Estimated by a model fitted to DFT

Within ML-HSE06, the B_Hf-Ba_Hf complex in m-HfO2 is found to have a fixed-charge binding energy (q = 0) of 2.32 eV.